Rough figures, taken from calculations and perturbed at random

3C-SiC, B in place of one C atom next to a missing Si atom | approximate HSE06 (remark: B_C–v_Si(+1) can rearrange into a lower defect; B_C–v_Si(0) can rearrange into a lower defect) | +1/0 level relative to the VBM -0.29 eV
wurtzite ZnO (P63mc), nearest-neighbour pair of the Si-on-Zn substitution and an interstitial H atom | approximate HSE06 | binding energy for all-neutral constituents -0.4 eV
α-quartz SiO2, C_Si-Sn_Si complex | approximate HSE06 | binding energy (positive if they attract) (C_Si(0) + Sn_Si(0) → C_Si–Sn_Si(0)) 0.51 eV
polar orthorhombic HfO2 (Pca21), F at an O site beside an Al atom occupying a Hf site | approximate HSE06 | binding energy (positive if they attract) (Fermi level at mid-gap) 0.65 eV
α-Al2O3, nearest-neighbor pair of a vacancy on the aluminum site and substitutional gallium on the aluminum sublattice | approximate HSE06 (remark: Ga_Al–v_Al(+3) can rearrange into a lower defect; Ga_Al–v_Al(+2) can rearrange into a lower defect; Ga_Al–v_Al can rearrange into a lower defect) | transition level above valence band (+3/+2) 0.24 eV
diamond cubic Si, C_Si-S_Si complex | approximate HSE06 | ε(+1/0) referenced to the valence band edge 0.42 eV
monoclinic ZrO2, Ge atom occupying a Zr site next to a missing Zr atom | approximate HSE06 (remark: the host may rearrange around Ge_Zr–v_Zr(0); the host may rearrange around v_Zr(0); v_Zr can rearrange into a lower defect) | neutral binding energy 1 eV
wurtzite GaN, In-on-Ga substitution paired with an empty Ga lattice site at nearest-neighbour distance | approximate HSE06 (remark: In_Ga–v_Ga(+1) can rearrange into a lower defect; In_Ga–v_Ga can rearrange into a lower defect) | fixed-charge binding energy (q = +1) 0.14 eV
InGaZnO4 (P2/m), interstitial H next to the H interstitial, an ordered alloy | approximate HSE06 | binding energy for E_F pinned at the conduction band's bottom -0.47 eV